CrV₂Te₄ (C2/m) by ML-r2SCAN meta-GGA => E_form -0.5 eV atom⁻¹
Rb2HgPo (Fm-3m) by ML-r²SCAN+rVV10 => effective mass of holes 1.0 m_e
Cd3Sn3As2N4 (P1), neutral Sn vacancy, Sn-rich by ML-r2SCAN meta-GGA => energy of formation 2.6 eV
As2O3(CO3)2 (C2/m) by ML-r²SCAN+D4 (remark: without LO-TO splitting) => highest phonon wavenumber at q = 0 (without LO–TO splitting) 1626 1/cm